ML estimates for known or invented materials

Formula, Symmetry, Case, Functional, Remark, Result
Zn2GaPN4, I-4, "hydrogen interstitial, at the defect's most favorable μ limit", ML-r2SCAN with HSE06 band edges, further charges may be stable, "formation energy (charge -1, Fermi level at VBM) 5.94 eV"
SrCoAl6, P4/mmm, -, ML-DFT-r2SCAN, -, DOS at the Fermi level 0.400 per eV per atom